Machine-learning estimates for real and hypothetical materials (not simulated directly)

When Al4SnS7 [Pmn21] is calculated with ML-DFT (r2SCAN), the high-frequency relative permittivity is 4.8.
We ran ML-hybrid DFT (HSE06) on AgBe2BTe4 [#121] and found that its high-frequency relative permittivity is 7.8.
When NaPdTl2F11 [C2/m] is calculated with ML-hybrid DFT (HSE06), the high-frequency relative permittivity is 2.7.
When CoSeF [#156] is calculated with ML-r²SCAN and r²SCAN+rVV10, the high-frequency relative permittivity is 7.8.
We ran ML-hybrid DFT (HSE06) on K2TiGeSi2O9 [#11] and found that its high-frequency relative permittivity is 2.8.
We ran ML-DFT (r2SCAN) on Ho6WN6F6 [I-4] and found that its high-frequency relative permittivity is 4.9.
When CrTe2PW3S9 [#4] is calculated with ML-r²SCAN+rVV10 and HSE06, the high-frequency relative permittivity is 9.
We ran ML-hybrid DFT (HSE06) on Zn4Si4Sn2GeN12 [P21/c] and found that its high-frequency relative permittivity is 4.8.
We ran ML-hybrid DFT (HSE06) on K2NaTlF6 [#225] and found that its high-frequency relative permittivity is 2.0.
When MgGa2Te2S2 [#5] is calculated with ML-hybrid DFT (HSE06), the high-frequency relative permittivity is 6.1.
We ran ML-DFT (r2SCAN) on SrHg2P6H2N12 [#1] and found that its electronic contribution to the dielectric constant from r2SCAN is 4.5.
We ran ML-DFT (r2SCAN) on GeSiSe4 [#14] and found that its electronic contribution to the dielectric constant from r2SCAN is 5.4.
We ran ML-hybrid DFT (HSE06) on Ti2O3F2 [I41/amd] and found that its high-frequency relative permittivity is 4.2.
We ran ML-r²SCAN+rVV10 and HSE06 on CsGaS3 [#14] and found that its high-frequency relative permittivity is 3.8.
We ran ML-r²SCAN and r²SCAN+rVV10 on Tl2BiScTe4 [P2/m] and found that its high-frequency relative permittivity is 16.
When thallium dihydrogen phosphate [#2] is calculated with ML-r²SCAN+U and HSE06, the high-frequency relative permittivity is 2.9.